Approximate values: calculated results with some random noise added.

According to approximate HSE06, the binding energy (positive if they attract) (Be_Ga(+1) + Be_Ga(+1) → Be_Ga–Be_Ga(+2)) for the Be_Ga–Be_Ga pair in monoclinic Ga2O3 (remark: the host may rearrange around Be_Ga–Be_Ga(+2)) equals about 0.3 eV.
Property: binding energy (positive if they attract) (Fermi level at mid-gap); system: the P_Si–V_C pair in 3C-SiC (F-43m, No. 216); approximate HSE06 value: -0.47 eV.
Within approximate PBE0, the binding energy (positive if they attract) (C_O(+4) + Zr_Hf(0) → C_O–Zr_Hf(+4)) for C on O's site next to Zr on Hf's site in HfO2 (Pca21) (remark: the host may rearrange around C_O–Zr_Hf(+4); C_O–Zr_Hf(+4) may not be converged; the host may rearrange around C_O(+4)) comes to about 0.25 eV.
The approximate PBE0 functional places the binding energy (positive if they attract) (P_Ge(+1) + v_O(+2) → P_Ge–v_O(+3)) for the P_Ge–V_O pair in hexagonal GeO2 (remark: P_Ge–v_O(+3) has rearranged away from the named sites; P_Ge–v_O(+3) may not be converged) at about -0.78 eV.
Note on the Ga_In–Mo_In pair in bixbyite In2O3 (Ia-3, No. 206): binding energy (positive if they attract) (Ga_In(0) + Mo_In(+2) → Ga_In–Mo_In(+2)) with approximate HSE06 is about 0.41 eV.
For the binding energy (positive if they attract) (P_Se(0) + v_W(0) → P_Se–v_W(0)) of the P_Se–V_W pair in 2H-WSe2 (P63/mmc, No. 194) (remark: P_Se–v_W(0) can rearrange into a lower defect; P_Se–v_W can rearrange into a lower defect), approximate r²SCAN yields 0.96 eV.
Approximate HSE06 puts the binding energy (positive if they attract) (Fe_Ga(0) + Zn_Ga(-1) → Fe_Ga–Zn_Ga(-1)) for the Fe_Ga–Zn_Ga pair in monoclinic Ga2O3 at about 0.0 eV.
The binding energy (positive if they attract) (Fermi level at the valence band's top) that approximate HSE06 assigns to the B_Ge–C_Ge pair in diamond-cubic Ge (Fd-3m, No. 227) is -0.84 eV.
Within the approximate PBE0 approximation, the binding energy (positive if they attract) (Si_La(+1) + v_O(0) → Si_La–v_O(+1)) for the Si_La–V_O pair in hexagonal La2O3 (P-3m1, No. 164) takes the value about 0.45 eV.
The entry for the C_Al–O_i pair in alpha-Al2O3 (R-3c, No. 167) (remark: the host may rearrange around C_Al–O_i(+3); the host may rearrange around O_i(+2)) records the approximate HSE06 binding energy (positive if they attract) (Fermi level at the valence band's top) as 1.17 eV.
Q: What is the approximate r²SCAN binding energy (positive if they attract) (Ti_Hf(-1) + v_Hf(-4) → Ti_Hf–v_Hf(-5)) for the Ti_Hf–V_Hf pair in monoclinic HfO2 (P21/c, No. 14) (remark: some electrons of Ti_Hf–v_Hf(-5) may be the host's own; Ti_Hf–v_Hf(-5) may not be converged; Ti_Hf–v_Hf can rearrange into a lower defect; v_Hf(-4) may not be converged)? A: about -0.4 eV.
If you need the binding energy (positive if they attract) (C_O(+5) + Mo_In(+3) → C_O–Mo_In(+8)) for the C_O–Mo_In pair in bixbyite In2O3 (Ia-3, No. 206) (remark: the host may rearrange around C_O–Mo_In(+8); C_O–Mo_In(+8) may not be converged; C_O(+5) may not be converged; a level of C_O–Mo_In may be missing), approximate HSE06 gives about -4.55 eV.
We report the approximate PBE0 binding energy (positive if they attract) (Mg_Hf(-1) + Cu_i(+2) → Mg_Hf–Cu_i(+1)) for Mg on Hf's site next to interstitial Cu in monoclinic HfO2 (P21/c) as about 2.01 eV.
Our approximate HSE06 estimate of the binding energy (positive if they attract) (Fermi level at the host's own trapped hole's level) for the Si_La–V_La pair in hexagonal La2O3 (P-3m1, No. 164) (remark: the host may rearrange around Si_La–v_La(+1); Si_La–v_La can rearrange into a lower defect; the host may rearrange around v_La(0)) is 0.90 eV.
Question: For the Li_Zn–V_Ga pair in monoclinic InGaZnO4 (P2/m, No. 10, ordered arrangement of the alloy atoms) (remark: Li_Zn–v_Ga(-4) can rearrange into a lower defect; Li_Zn–v_Ga(-4) may not be converged; Li_Zn–v_Ga can rearrange into a lower defect; v_Ga can rearrange into a lower defect), what is the binding energy (positive if they attract) (Fermi level at the conduction band's bottom) in approximate HSE06? Answer: -1.34 eV.
For Be on Ga's site next to Si on Ga's site in beta-Ga2O3 (C2/m), the binding energy (positive if they attract) (Be_Ga(0) + Si_Ga(+1) → Be_Ga–Si_Ga(+1)) at the approximate r²SCAN level of theory is about -0.2 eV.
[approximate r²SCAN] The binding energy (positive if they attract) (Se_P(+1) + v_P(+1) → Se_P–v_P(+2)) for Se on P's site next to a vacancy of P in zinc-blende InP (F-43m) is about -0.5 eV.
For the binding energy (positive if they attract) (Al_Zn(+1) + v_In(-3) → Al_Zn–v_In(-2)) of the Al_Zn–V_In pair in monoclinic InGaZnO4 (P2/m, No. 10, ordered arrangement of the alloy atoms) (remark: Al_Zn–v_In can rearrange into a lower defect), approximate HSE06 yields 1.05 eV.
